Neither calculated nor measured, every value below is a machine-learned model's estimate of what the named method would find. Some random noise has been added.

The predicted pair binding energy for neutral pair from neutral constituents (isolated defects minus complex) for a pair made of Ga incorporated on the Ge sublattice and B incorporated on the Si sublattice (Ga_Ge–B_Si) in zinc-blende Si0.5Ge0.5 (F-43m, cubic, modeled as an ordered alloy), using surrogate HSE06 hybrid DFT, is about 0.3 eV.
Estimated association energy for neutral pair from neutral constituents (isolated defects minus complex) for a Na–F defect pair (Na(Si)–F(Si)) in silicon (surrogate HSE06 hybrid DFT): 4.0 eV.
This section concerns Ni at a substitutional site neighboring S at a substitutional site in α-Ge, whose pair binding energy (neutral pair from neutral constituents, > 0 is attractive) in surrogate HSE06 hybrid DFT is 1.65 eV.
For the overall cluster binding energy (all species neutral, positive when more stable than the fully separated parts) of a vacant site bordered by one Al and two Si in substitutional positions in Ge, surrogate HSE06 hybrid DFT yields about 1.1 eV.
We report the surrogate HSE06 hybrid DFT binding energy (positive if they attract) (between neutral defects) for the In-N pair (In_Ge–Nᵢ) in zinc blende SiGe (an ordered alloy) as 1.6 eV.
The surrogate HSE06 hybrid DFT functional places the association energy (neutral defects, energy cost of separating the pair) for Fe on Ge's site next to interstitial Zr in diamond-cubic Ge (Fd-3m) at about 2.5 eV.
In the case of a cluster of three C substituted next to a vacancy in α-germanium (remark: all defects neutral), the total binding energy from surrogate HSE06 hybrid DFT is 0.22 eV.
The surrogate HSE06 hybrid DFT stepwise interstitial binding energy for the complex formed when Fe at an interstitial site joins the vacancy-dopant cluster As2V in diamond cubic silicon (No. 227) (remark: all defects neutral) is 3.38 eV.
The surrogate HSE06 hybrid DFT number for the binding energy (positive if they attract) (between neutral defects) of the Be–vacancy complex (BeGe–VGe) in α-Ge is 0.60 eV.
If you need the pair binding energy for neutral defects (> 0 is attractive) for the (Ni(Ge) + Ag(i)) complex in zinc blende SiGe (alloy with ordered site occupancy), surrogate HSE06 hybrid DFT gives about 1.58 eV.
In the surrogate HSE06 hybrid DFT description of a nearest-neighbor La_Ge–Pd_Ge pair in diamond-cubic Ge (Fd-3m), the pair binding energy for neutral pair from neutral constituents (positive means attraction) is 1.7 eV.
For the SiV cluster in diamond-cubic Ge (Fd-3m) after capturing a single Na interstitial, the sequential binding energy (energy with which the preformed neutral cluster holds one further neutral interstitial) expected from surrogate HSE06 hybrid DFT is 1.40 eV.
